Estimates for ideal, clean interfaces

NbB2(0001)/Ti5Al2C3(0001) stack
functional: ML-r²SCAN+rVV10
work of separation: 7.45 J m⁻²

Hf3Te2(001)/Y2BiO2(001) stack
functional: ML-r²SCAN+rVV10
work of separation: 1.91 J m⁻²

V(100)/Mg(10-11) stack
functional: ML-r²SCAN+rVV10
work of separation: 2.62 J m⁻²

NbRuSb(100)/Cu2CdSnTe4(001) stack
functional: ML-r²SCAN+rVV10
work of separation: 2.1 J m⁻²

P21212 Pd7Se4(110) on I-42d MgSiAs2(110)
functional: ML-r²SCAN+rVV10
remark: this method failed a lab check: work of separation
work of separation: 1.64 J m⁻²

SrRuO3(010)/ilmenite-type CaSnO3(10-14) stack
functional: ML-r²SCAN+rVV10
remark: this method failed a lab check: work of separation
work of separation: 1.45 J m⁻²

Sc2C(0001)/SrHfO3(010) stack
functional: ML-r²SCAN+rVV10
remark: this method failed a lab check: work of separation
work of separation: 1.68 J m⁻²

PtSi(101)/ZrTe3(001) stack
functional: ML-r²SCAN+rVV10
work of separation: 0.92 J m⁻²

I4/mcm Ta5Si3(110) on P-3m1 TiTe2(0001)
functional: ML-r²SCAN+rVV10
work of separation: 1.82 J m⁻²

ZrSi(001)/Mo2B(101) stack
functional: ML-r²SCAN+rVV10
work of separation: 4.5 J m⁻²

Nb5Si3(100)/Li(100) stack
functional: ML-r²SCAN+rVV10
work of separation: 2.12 J m⁻²

Pnma GeS(001) on Fm-3m BaF2(110)
functional: ML-r²SCAN+rVV10
work of separation: 0.21 J m⁻²